Machine-learning estimates, not calculations

formula  symmetry  system  method  remark  result
quartz (SiO2)  P3221  Y_{Si}-Al_{Si} associate  ML-predicted HSE06 hybrid DFT  -  E_bind (isolated defects minus complex) for (Al_{Si}–Y_{Si})^0 formed from Al_{Si}^0 + Y_{Si}^0 1.17 eV
θ-Al2O3  -  Mo interstitial migration, net charge 0  estimated HSE06 hybrid DFT  -  migration barrier 0.52 eV
quartz-type GeO2  -  N_{O}-La_{Ge} associate  ML-estimated HSE06 hybrid DFT  shallow levels aren't counted  (0/-) CTL above the VBM 3.12 eV
ZrHfO4  Pc  Mn_{i}-Ta_{Hf} associate, long-range-ordered alloy  surrogate HSE06 hybrid DFT  shallow levels aren't counted  (4+/3+) CTL above the VBM 2.08 eV